All values below are estimates from a machine-learned model of what the named method would give, not calculations or measurements. Some random noise has been added.

Checked the ML-HSE06 binding energy (neutral pair relative to its separate neutral parts, positive if bound) for a vacancy on the O sublattice with an extra H atom between lattice sites as its nearest neighbour in hafnon, HfSiO4 and got 4.1 eV.
The segregation energy per atom (most stable interface position minus a position inside the semiconductor) for one P atom in place of a host Ge atom at the V3Rh/Ge(111) interface (remark: an idealized interface), according to ML-r2SCAN, is -1.8 eV.
The pair binding strength (energy by which the neutral pair lies below its separate neutral constituents) that ML-HSE06 assigns to a single F interstitial next to substitutional Re on the Si site in silicon is about 1.29 eV.
With the ML-HSE06 functional, the pair binding energy for a single Cr atom replacing Ge paired with substitutional W at nearest-neighbour distance in Ge (remark: all defects neutral) works out to 1.50 eV.
Turning to the interface between Co(0001) and N-ended δ-MoN-type MoN(11-20) containing 4.5 atoms of Mg per square nanometre (remark: this method has passed no lab check, and failed one on pairs that react), the ML-r2SCAN+rVV10 work of separation (relaxed, with the impurity staying on whichever surface gives the lower energy) amounts to 1.62 J/m².
As for germanium containing interstitial Li attached to a single BV defect, the interstitial detachment energy (cost of moving the added interstitial far from the cluster, all species neutral) with ML-HSE06 comes out at 2.2 eV.
